Machine-learning estimates for materials that may not exist (not first-principles results)

formula  space group  system  method  remark  result
tetragonal MnPt(101)/4H SiC(11-20) junction  -  -  ML-r²SCAN+rVV10  this method failed a lab check  work of separation 3.17 J/m²
TiMn8Si3TcNi2  No. 115  -  ML-DFT (r2SCAN)  -  estimated band gap 0.00 eV
amorphous 96SiO2-4SrO (mol%)  -  -  ML-r²SCAN+rVV10  a learned potential made the glass  density 2.32 g/cm³
CaYZr4Sc4N12  P4/nmm  -  ML-DFT (r2SCAN)  -  bulk modulus 187 GPa
amorphous 83.8SiO2-11.5ZrO2-4.7Al2O3 (mol%)  -  -  ML-DFT (r2SCAN)  a learned potential made the glass  static dielectric constant 4.82
NiB on AlGaN2(0001)  -  -  ML-r²SCAN with HSE06 band edges  this method failed a lab check  electron barrier 2.22 eV
V12Rh60B  P-31m  (0001) surface  ML-DFT (r2SCAN)  -  surface energy 2.14 J/m2
rhodium  -  single manganese impurity atom  ML-DFT (r2SCAN)  -  heat of solution from its element -0.84 eV
LiAlWSiN4(0001) surface  No. 160  from the bulk band edges  ML-hybrid DFT (HSE06)  -  ionization potential 3.05 eV
Cs3Ag2F6  No. 15  -  ML-HSE06+D3  -  estimated band gap 1.55 eV
amorphous 56.4SiO2-22.7K2O-20.9TiO2 (mol%)  -  -  ML-r²SCAN+rVV10  a learned potential made the glass  density 2.47 g/cm³
bilayer SrPS3  -  -  ML-r²SCAN+rVV10  this method failed a lab check  work of separation 0.230 J/m²
Cs2SO3  P21/c  As on O's site  ML-r²SCAN with HSE06 band edges  further charges may be stable  transition level above valence band (+1/0) 2.12 eV
ZnCr2F12  No. 2  -  ML-r²SCAN+U  without LO-TO splitting  highest zone-center phonon 753 cm-1
cubic Cu(111)/monoclinic ZrO2(111)  -  -  ML-r²SCAN+rVV10 with HSE06 band edges  this method failed a lab check  electron barrier 1.35 eV
Al2Ba3Br  No. 63  -  ML-r²SCAN+rVV10  -  bulk modulus 23.2 GPa